Machine-learning estimates, not calculations

crystal  space group  system  method  remark  result
zinc-blende AlAs  -  1NN complex of one O atom in place of a host As atom with one P atom in place of a host Al atom  estimated HSE06  shallow levels aren't counted  E_C − ε(+2/+1) 2.09 eV
β-Ga2O3  -  Li_Ga-Na_i complex  surrogate HSE06  shallow levels aren't counted  +1/0 transition level relative to the CBM (downward) 3.22 eV
α-quartz GeO2  -  chlorine on the oxygen site next to a hafnium atom occupying a germanium site  ML-predicted HSE06  shallow levels aren't counted  depth of the +2/+1 level below the CBM 5.38 eV
monoclinic ZrO2  P21/c  single Be atom replacing Zr directly beside Al at a site normally held by Zr  ML-estimated HSE06  shallow levels aren't counted  E_C − ε(-1/-3) 3.3 eV